Estimates for ideal, clean interfaces

Crystal  Theory  Remark  Work of separation [J m⁻²]
Ti<sub>3</sub>AlC(111) on top of SrZnO<sub>2</sub>(001)  estimated r2SCAN+rVV10  this method failed a lab check: work of separation  3.11
CoAl(110) coating on CuAl2-type Ni<sub>2</sub>B(101)  estimated r2SCAN+rVV10  this method has passed no lab check, and failed one on pairs that react  4.24
MoGe<sub>2</sub>(001) on top of K<sub>3</sub>Bi(0001)  estimated r2SCAN+rVV10  this method failed a lab check: work of separation  0.97
FeSn(0001) on top of LaMg<sub>2</sub>(111)  estimated r2SCAN+rVV10  -  2.44
Ti<sub>3</sub>Al(10-10) on top of BaTe<sub>2</sub>(100)  estimated r2SCAN+rVV10  this method failed a lab check: work of separation  2.07
YGe(001) on top of Cd(0001)  estimated r2SCAN+rVV10  -  1.38
Zn(0001) coating on HfO<sub>2</sub>(210) (polar orthorhombic hafnia type)  estimated r2SCAN+rVV10  this method failed a lab check: a work of adhesion's change between two substrates  0.83
ScPd<sub>3</sub>(100) on top of tetragonal YSi<sub>2</sub>(001)  estimated r2SCAN+rVV10  -  4.56
BaAg<sub>2</sub>(011) on top of V<sub>3</sub>B<sub>2</sub>(100)  estimated r2SCAN+rVV10  -  2.13
V<sub>3</sub>Si(100) on top of TaP(103)  estimated r2SCAN+rVV10  -  3.38
trigonal La<sub>2</sub>O<sub>3</sub>(0001) on top of CaMoO<sub>4</sub>(001)  estimated r2SCAN+rVV10  -  0.95
CuAl<sub>2</sub>(101) on top of SiS<sub>2</sub>(110)  estimated r2SCAN+rVV10  this method failed a lab check: work of separation  0.26
La<sub>2</sub>O<sub>2</sub>Se(01-11) on top of CuGaS<sub>2</sub>(101)  estimated r2SCAN+rVV10  -  0.54
Al<sub>3</sub>Sc(111) coating on ζ-Fe2N-type W<sub>2</sub>C(101)  estimated r2SCAN+rVV10  this method has passed no lab check, and failed one on pairs that react  3.5
Al(111) coating on monoclinic tungsten trioxide-type WO<sub>3</sub>(001)  estimated r2SCAN+rVV10  this method failed a lab check: a work of adhesion's change between two substrates  1.42
AuSn(0001) on top of tetragonal MoO<sub>2</sub>(100)  estimated r2SCAN+rVV10  -  0.74